Approximate values from a learned model for real and hypothetical materials (not simulated directly)

We ran ML-r²SCAN on a dilute S impurity in Ni in Fd3̄m and found that its dissolution energy from the elemental solute is 0.34 eV. When La2Ni2Ag in Immm is calculated with ML-r2SCAN+rVV10, the G-modulus is 16.1 GPa. When Rb₃V₁₂Mo₁₈H₂Se₃₅ in Cm is calculated with ML-r2SCAN+rVV10, the estimated band gap is 0.00 eV. When the interface of ZnₓCd₁₋ₓS (x = 0.125) with HgₓMg₁₋ₓS (x = 0.6875), coherently strained to (001)-oriented MgS₀.₃₁₂₅Se₀.₆₈₇₅ is calculated with ML-HSE06 + spin-orbit coupling (remark: this method failed a lab check), the conduction-band edge of Hg₀.₆₈₇₅Mg₀.₃₁₂₅S above that of Zn₀.₁₂₅Cd₀.₈₇₅S is -0.58 eV. When a Nb(110)/YAlO₃(100) (orthorhombic perovskite structure) stack is calculated with ML-r2SCAN+rVV10 (remark: this method failed a lab check), the ideal work of separation is 1.90 J m⁻². We ran ML-r²SCAN on RbYTi₂Te₂O₁₂ in P3̄ and found that its enthalpy of formation is -2.35 eV/atom. When the Y-Ni-Au compound Y₂Ni₂Au in P4/mbm is calculated with ML-r²SCAN, the estimated band gap is 0.00 eV. When Gd₂NBr₂F in Ibam is calculated with ML-HSE, the estimated band gap is 4.09 eV. We ran ML-r²SCAN on K₃LiGeO₄ in Pbca (remark: without LO-TO splitting) and found that its highest phonon wavenumber at q = 0 (without LO–TO splitting) is 788 cm⁻¹. When the (110) surface of SrGa2O4 in Pna21 (from the bulk band edges) is calculated with ML-r²SCAN, the E_vac − E_VBM is 6.88 eV. We ran ML-r²SCAN on a dilute Mg impurity in fcc Rh and found that its dissolution energy from the elemental solute is -0.83 eV. When 2L-ZnIn₂Se₄ is calculated with ML-r2SCAN+rVV10 (remark: this method failed a lab check), the W_sep is 0.340 J m⁻².